Machine-learning estimates, not calculations

Compound; Theory; Work of separation [J/m^2]
Pm3̄m Ba₃SnO (110)/R3m NiS (112̄0); surrogate r2SCAN+rVV10; 1.68
I4̄3d Y₂C₃ (100)/Im3̄m Na (100); surrogate r2SCAN+rVV10; 0.79